These calculated values have been blurred a little, so none is exact.

Entry for Zn substituting for Ga or In at the In$_{0.25}$Ga$_{0.75}$As/GaAs(001) interface (1.56×10¹⁴/cm²): approximate HSE06 interfacial segregation energy relative to bulk In$_{0.25}$Ga$_{0.75}$As = about 0.0 eV.
Property: metastable transition level ε(0/-1) measured from the VBM; system: the V$_\text{O}$-V$_\text{O}$ associate in zircon-type ZrSiO$_{4}$; approximate HSE06 value: 5.95 eV.
For As for Si in plane 2 (site 4, with 4 Si as neighbours) at a contact of amorphous Pt0.50Si0.50 on Si, sample 2, approximate r²SCAN (Ansatz, on VASP's structure) gives the segregation energy relative to the bulk as about -0.7 eV.
Turning to the heterojunction formed by Si$_{0.5}$Ge$_{0.5}$ on (001)-oriented Ge (remark: the alloy is an ordered stand-in), the approximate HSE06 valence band offset (Si$_{0.5}$Ge$_{0.5}$ relative to Ge) amounts to -0.1 eV.
For Te substituting for As at the AlAs/GaAs(001) heterointerface (0.78×10¹⁴/cm²), the approximate r2SCAN interfacial segregation energy relative to bulk GaAs is 0.1 eV.
The approximate r2SCAN ideal work of separation with unrelaxed surfaces for the AgSc/amorphous SiO$_{2}$ interface (remark: a learned potential made the glass) is 2.08 J/m2.
Applied to P substituting for Si on the film side of the a-Ti$_{0.50}$(Si,Ge)0.50/Si$_{0.5}$Ge$_{0.5}$ contact (site 4, coordinated to 2 Ti, 1 Ge and 2 Si, sample 11), approximate r²SCAN (VASP, relaxed) gives the ΔSBH for electrons as -0.01 eV.
The association energy for Fermi level in the middle of the gap (isolated defects minus complex) for the As$_\text{Si}$-Ni$_\text{i}$ associate in c-Si, according to approximate HSE06, is about -0.4 eV.
Modelling the Ni$_{3}$Ge/InP(110) metal-semiconductor junction (remark: this method failed its lab check) with approximate r²SCAN with HSE06 band edges, one finds that the n-type barrier height is about 0.08 eV.
Applied to Ni$_\text{i}$ migration in zinc-blende GaSb (q = 0), approximate HSE06 gives the ΔE$_{m}$ for 3D migration as 0.5 eV.
Result for the P$_\text{Si}$-P$_\text{Si}$ associate in sinoite (Si$_{2}$N$_{2}$O), approximate HSE06 level, association energy for neutral pair from neutral constituents (isolated defects minus complex): 3.4 eV.
In the approximate r2SCAN description of the F$_\text{O}$-Ta$_\text{Hf}$ associate in monoclinic ordered Hf$_{0.5}$Zr$_{0.5}$O$_{2}$ (Pc, alloy with ordered site occupancy), the association energy for (F$_\text{O}$-Ta$_\text{Hf}$)$^{+1}$ formed from F$_\text{O}^{+1}$ + Ta$_\text{Hf}^{0}$ (isolated defects minus complex) is -0.20 eV.
